Estimated by a model fitted to DFT

ML-estimated HSE predicts that Nb on Ge's site next to Y on Ge's site in alpha-quartz GeO2 in P3121 has a pair binding energy for Fermi level at the host's own trapped hole's level (positive = bound) of -0.32 eV.

ML-estimated HSE gives the Ni–Ge complex (NiSi–GeSi) in 4H-SiC in P6$_3$mc, hexagonal (remark: shallow levels aren't counted) a (+/0) donor level above the valence band of 0.11 eV.

ML-r²SCAN predicts that $\mathrm{Ag_{i}}$ migration in zircon-type HfSiO$_4$ (q = +2) has a migration barrier of 0.3 eV.

estimated HSE gives the Y–As complex (YB–AsB) in zinc-blende BN a pair binding energy for $\mathrm{As_{B}}^{×}$ + $\mathrm{Y_{B}}^{×}$ -> ($\mathrm{As_{B}}$-$\mathrm{Y_{B}}$)$^{×}$ (positive = bound) of 0.36 eV.